Estimated by a model fitted to DFT

According to surrogate HSE, the complex formed by hydrogen at an interstitial site and nickel at an interstitial site (H(i)–Ni(i)) in hafnon (HfSiO4) (remark: shallow levels aren't counted) has an E(+/−) - E_VBM of 4.74 eV.
At the ML-estimated HSE level, interstitial Cu next to interstitial N in monoclinic HfO2 (P21/c) (remark: shallow levels aren't counted) shows an E(2−/4−) - E_VBM of 5.5 eV.
According to ML-predicted HSE, the complex formed by a magnesium substitutional on boron and vanadium at an interstitial site in h-BN (P63/mmc) has an E_bind (positive means attraction) for (Mg(B)-vanadium(i))[+] from Mg(B)[−] + vanadium(i)[2+] of 3.44 eV.
At the surrogate r²SCAN level, O(i) diffusion in zinc-blende GaAs (q = -2) shows a migration barrier of 1.71 eV.
At the estimated HSE level, the complex formed by copper at an interstitial site and sodium at an interstitial site (Cu(i)–Na(i)) in α-quartz SiO2 shows an E_bind (positive means attraction) for neutral defects of 3.96 eV.
At the ML-predicted r²SCAN level, Co(i) diffusion in ordered crystalline InGaZnO4 (q = +3) shows a migration barrier of 1.25 eV.
According to estimated HSE, the complex formed by a beryllium substitutional on indium and a gallium substitutional on oxygen (BeIn–GaO) in cubic In2O3 (remark: shallow levels aren't counted) has an E(4+/2+) - E_VBM of 1.72 eV.
At the ML-HSE level, the complex formed by a substitutional antimony atom and cobalt at an interstitial site (Sb(Si)–Co(i)) in c-Si (remark: shallow levels aren't counted) shows an E(2+/+) - E_VBM of 0.74 eV.
At the surrogate HSE level, the complex formed by a lanthanum substitutional on aluminum and potassium at an interstitial site (La(Al)–K(i)) in wurtzite AlN shows an E_bind (positive means attraction) for E_F at midgap of 0.26 eV.
At the estimated HSE level, the complex formed by a magnesium substitutional on gallium and a nitrogen-site vacancy (MgGa–VN) in hexagonal GaN shows an E_bind (positive means attraction) for E_F at midgap of 0.95 eV.
At the ML-HSE level, the complex formed by a potassium substitutional on lanthanum and lithium at an interstitial site (K(La)–Li(i)) in hexagonal La2O3 (remark: shallow levels aren't counted) shows an E(−/2−) - E_VBM of 5.25 eV.
At the surrogate HSE level, In on C's site next to interstitial O in 4H-SiC (P63mc) shows an E_bind (positive means attraction) for E_F at the CBM of -0.46 eV.
At the ML-predicted HSE level, Be on Zr's site next to Sr on Zr's site in monoclinic ZrO2 (P21/c) (remark: shallow levels aren't counted) shows an E(0/2−) - E_VBM of 1.36 eV.
At the estimated r²SCAN level, Lu(i) diffusion in zinc-blende ZnTe (q = +3) shows a migration barrier of 1.37 eV.
At the surrogate HSE level, the boron–vacancy pair (BC–VC) in C (Fd-3m) shows an E_bind (positive means attraction) for neutral defects of 3.88 eV.
At the surrogate r²SCAN level, vacancy-assisted diffusion of substitutional cadmium on silicon sites in C54 TiSi2 shows a migration barrier of 1.34 eV.